# Approximate values from a learned model for possibly hypothetical materials (not first-principles results)

ML-r2SCAN run on NdGdMg4P2N8 (Pmn21), absolute temperature 300 K finished: monoisotopic lattice thermal conductivity = 7 W/mK
ML-r2SCAN run on largely disordered BeTa/amorphous hafnium oxide (remark: a learned potential made the glass) finished: unrelaxed work of separation = 3.7 J/m2
ML-r²SCAN with HSE06 band edges run on Ga2O3 (gallium oxide) (C2/m), Zn-for-Ga substitution (Zn_{Ga}) (remark: further charges may be stable) finished: (0/+1) donor level above the valence band = 0.6 eV
ML-r²SCAN+rVV10 with HSE06 band edges run on indium arsenide (110)/InGaN2(010) [wurtzite (10-10)] heterojunction finished: valence band offset ΔEv (positive if lower in InGaN2) = 1.0 eV
ML-RPBE run on LiMg2AlTe4 (Cm), (010) surface finished: E_ads(H) from RPBE = 1.0 eV
ML-r²SCANh run on Na2HgGeSe4 (I-4) finished: enthalpy of formation = -0.8 eV/atom
ML-r2SCAN run on SrAu2In4 (Cmmm) finished: free-carrier plasma frequency = 5.7 eV
ML-r²SCAN+rVV10 run on rhenium(0001) in contact with Mg-terminated cubic perovskite-structured potassium magnesium fluoride (001) (remark: this method failed a lab check) finished: interfacial work of separation = 0.6 J/m2
ML-r2SCAN run on face-centered tetragonal indium, dilute solid solution of lanthanum finished: impurity solution energy relative to its pure element = -1.9 eV
ML-r2SCAN run on Ru3Si5 (R-3m) finished: shear modulus = 80 GPa
ML-r2SCAN run on HfNi7 (Fm-3m) finished: incompressibility = 202 GPa
ML-r²SCAN+rVV10 with HSE06 band edges run on P63/mmc TiSe(10-10) on F-43m CdS(110) (remark: this method failed a lab check) finished: Schottky barrier Φn = 0.0 eV
ML-r2SCAN run on ZnS (zinc sulfide) (P63/mmc), (10-10) surface finished: valence band maximum below the vacuum level = 6.0 eV
ML-r²SCAN+D3 run on melt-quenched amorphous Ge–Si–Sb–Te–Se (40 at.% Ge, 3 at.% Si, 11 at.% Sb, 16 at.% Te and 30 at.% Se) (remark: a learned potential made the glass) finished: formation energy E_f = 0.0 eV/atom
an ML model of a learned potential run on melt-quenched amorphous Ga–Ge–Sb–Se (29 at.% Ga, 9 at.% Ge, 16 at.% Sb and 46 at.% Se) finished: mass per unit volume = 5.0 g/cm3
ML-r2SCAN run on La2Y3Mg3Zn8Si12 (C2/m) finished: estimated Eg = 0.0 eV